Estimated by a model fitted to DFT

{"formula": "film of SrTl(110) [Pm-3m] on BeSe(110) [F-43m]", "xc": "ML-r2SCAN+rVV10", "remark": "this method failed a lab check: work of separation", "W_sep [J/m2]": 0.69}
{"formula": "film of TiS3(001) [P21/m] on Xe(110) [Fm-3m]", "xc": "ML-r2SCAN+rVV10", "W_sep [J/m2]": 0.15}